Surrogate-model predictions

ZnSe [F-43m], F_Se–V_Se pair with charge +3, zinc-blende by surrogate HSE06 => migration enthalpy 1.62 eV
TiO2 [P42/mnm], Fe interstitial [+3], rutile by estimated r2SCAN => kinetic barrier to long-range diffusion 1.3 eV
GeO2 [P42/mnm], Ga hopping via vacancies, rutile, on O's site, paired with a vacancy of O, charge +1 by ML-r2SCAN => rate-limiting migration barrier 3.01 eV
SrTiO3, As(i) [+5], tetragonal by estimated r2SCAN => activation energy for migration 1.84 eV
Ge, interstitial Ni in the +2 charge state, diamond-cubic by surrogate HSE06 => migration barrier 0.44 eV
ZnTe [F-43m], interstitial B atom carrying total charge 0, zinc-blende by estimated r2SCAN => migration energy 0.69 eV
ZrO2, Sb interstitial in the -1 charge state, tetragonal by ML-predicted r2SCAN => migration barrier 0.95 eV
bixbyite In2O3, W(In) diffusing via V(In) carrying total charge 0 by estimated r2SCAN => long-range migration barrier 3.3 eV
AlAs [F-43m], W on Al moving with a neighbouring V_Al in the -2 charge state, zinc-blende by estimated r2SCAN => migration enthalpy 2.32 eV
GaSb [F-43m], diffusing Sn interstitials [0], zinc-blende by ML-estimated r2SCAN => migration energy 0.82 eV
Cu2O, Mn(i) in the +2 charge state, cuprite by ML-estimated r2SCAN => migration energy 0.5 eV
diamond, +2 state of mobile interstitial Ru by ML-estimated r2SCAN => activation energy for migration 3.18 eV
NiSi, substitutional H on the Si sublattice diffusing with a Si vacancy, orthorhombic by ML-r2SCAN => migration barrier 0.99 eV
rhombohedral LiTaO3, diffusing In interstitials in the +3 charge state by surrogate HSE06 => migration barrier 2.11 eV
Al2O3 [R-3c], Co interstitial [0], corundum by ML-estimated r2SCAN => energy barrier for diffusion (excluding formation) 1.82 eV
CaF2, vacancy-assisted N on F sites (with V_F), q = -1, fluorite-type by ML-r2SCAN => long-range migration barrier 1.55 eV
α-quartz SiO2, vacancy-assisted P on O sites (with V_O) [0] by surrogate r2SCAN => migration barrier 4.27 eV
BeO [P63mc], Cu atom at an interstitial site, q = -1, wurtzite by surrogate HSE06 => migration barrier 0.74 eV
Y3Al5O12 [Ia-3d], Re migration by the interstitial mechanism, garnet, charge +2 by ML-predicted r2SCAN => diffusion barrier 1.47 eV
Rh [Fm-3m], Au on the Rh site paired with a Rh vacancy, fcc by ML-predicted r2SCAN => rate-limiting migration barrier 1.81 eV
GaP [F-43m], interstitial N atom in charge state +1, zinc-blende by surrogate HSE06 => migration barrier 1.64 eV
ordered zinc-blende Si0.5Ge0.5, migration of the vanadium interstitial, +1 charge state by ML-estimated r²SCAN => migration barrier 1.13 eV
MgO [Fm-3m], +2 state of Pt atom at an interstitial site, rock-salt by ML-r2SCAN => migration barrier 1.2 eV
CdTe [F-43m], W interstitial carrying total charge +2, zinc-blende by surrogate HSE06 => long-range migration barrier 0.99 eV
ZnS [F-43m], diffusing F interstitials carrying total charge -1, zinc-blende by ML-estimated HSE06 => activation energy for migration 1.16 eV
4H-SiC, Lu_C bound to a nearest-neighbour C vacancy in charge state -1 by ML-estimated r2SCAN => migration barrier 4.76 eV
SnO2, I_O + V_O complex, q = +3, rutile by surrogate HSE06 => rate-limiting migration barrier 2.49 eV
GaN, F_N–V_N pair carrying total charge +1, wurtzite by ML-r2SCAN => migration enthalpy 3.81 eV
LaAlO3 [R-3c], Hf migration by the interstitial mechanism, rhombohedral, charge +2 by estimated r2SCAN => kinetic barrier to long-range diffusion 1.82 eV
Ta [Im-3m], Sb_Ta–V_Ta complex, bcc by ML-predicted r2SCAN => migration enthalpy 1.01 eV
orthorhombic Si2N2O, interstitial Ru atom, q = +1 by surrogate r2SCAN => hopping barrier for long-range diffusion 0.69 eV
ZrSiO₄ [I4₁/amd], interstitial vanadium diffusion, zircon-type, q=0 by estimated r²SCAN => migration barrier 0.75 eV